# Output of a DFT surrogate for known or invented materials (not calculations)

Be6Al2O9 in P-31m by ML-DFT-r2SCAN -> effective mass of holes 2.30 m_0
Sr4Ti6Ga16Ru7Au in R-3m, neutral Ga monovacancy, Ga-rich growth conditions by ML-DFT-r2SCAN -> defect formation enthalpy ΔHf 1.66 eV